Estimated by a model fitted to DFT

| Formula | Symmetry | Case | Method | Remark | Result |
|---|---|---|---|---|---|
| zircon (ZrSiO4) | - | N_O–Ba_Zr complex | ML-predicted DFT-HSE06 | shallow levels aren't counted | transition level below conduction band (+2/+1) 4.7 eV |
| HfZrO4 | Pc | Li_i–N_O complex, chemically ordered alloy | estimated DFT-HSE06 | - | binding energy (positive if they attract) (N_O(+1) + Li_i(+1) → N_O–Li_i(+2)) 0.06 eV |
| alpha-Al2O3 | R-3c | Be on Al's site next to interstitial Al | estimated DFT-HSE06 | shallow levels aren't counted | transition level above valence band (0/-1) 8.09 eV |
| Si2N2O | Cmc21 | Li on Si's site next to Sr on Si's site | ML-estimated DFT-HSE06 | shallow levels aren't counted | transition level above valence band (-3/-4) 3.9 eV |
| Si | - | diffusion of the Re_Si-V_Si complex, q=+1 | surrogate DFT-r2SCAN | - | migration barrier 1.91 eV |
| tungstenite (WS2) | P63/mmc | Sn_W–Ga_W complex | surrogate DFT-HSE06 | shallow levels aren't counted | transition level above valence band (-3/-4) 1.48 eV |
| ceria (CeO2) | Fm-3m | Ge on Ce's site next to a vacancy of O | ML-estimated DFT-HSE06 | shallow levels aren't counted | transition level below conduction band (+2/0) 0.86 eV |
| bixbyite Y2O3 | - | diffusion of the W_Y-V_Y complex, q=-2 | estimated DFT-HSE06 | - | migration barrier 3.2 eV |
| wurtzite BeO | - | Se hopping between interstitial positions, q=+1 | surrogate DFT-r2SCAN | - | migration barrier 1.61 eV |
| α-quartz SiO2 | - | K_i–Na_Si complex | ML-predicted DFT-HSE06 | - | binding energy (positive if they attract) (Na_Si(-3) + K_i(+1) → Na_Si–K_i(-2)) 3.22 eV |
| GaN | - | Ga_i–Fe_i complex | ML-predicted DFT-HSE06 | shallow levels aren't counted | transition level above valence band (+2/+1) 2.13 eV |
| 3C-SiC | F-43m | Co_i–Cl_C complex | estimated DFT-HSE06 | - | binding energy (positive if they attract) (Cl_C(+1) + Co_i(+1) + 2 e⁻ → Cl_C–Co_i(0)) 0.27 eV |
| CdTe | - | Zr hopping between interstitial positions, q=+2 | estimated DFT-r2SCAN | - | migration barrier 1.17 eV |
| monoclinic ZrO2 | - | V_Zr–I_O complex | ML-predicted DFT-HSE06 | - | binding energy (positive if they attract) (between neutral defects) 6.65 eV |
| GaSb | - | S_Sb–N_Sb complex | surrogate DFT-HSE06 | - | binding energy (positive if they attract) (N_Sb(0) + S_Sb(-1) → N_Sb–S_Sb(-1)) 0.25 eV |
| antiferrodistortive SrTiO3 | - | Ta_Sr–Ag_Ti complex | surrogate DFT-HSE06 | - | binding energy (positive if they attract) (Ag_Ti(-1) + Ta_Sr(+3) → Ag_Ti–Ta_Sr(+2)) 0.5 eV |